# Values estimated by a neural network for real and hypothetical materials (not calculations)

We ran ML-r2SCAN+rVV10 on Br2 Cs1 In5 Se5 (space group #31) and found that its estimated E_gap is 1.5 eV.
We ran ML-DFT-HSE06 on interstitial H in HgCd2SeS2 (space group Cmc21) (remark: further charges may be stable) and found that its (+/0) defect level above the top of the valence band is 1.4 eV.
When melt-quenched amorphous Sb29Si14Ge10Te47 is calculated with ML-r2SCAN with HSE06's shift (remark: a learned potential made the glass; this method failed a lab check), the estimated optical band gap (Tauc) is 0.6 eV.
We ran ML-r2SCAN with HSE06 band edges on a carbon-on-oxygen substitution (C_O) in B2 O5 Sr2 (space group #2) (remark: further charges may be stable) and found that its (0/−) defect level above the top of the valence band is 3.1 eV.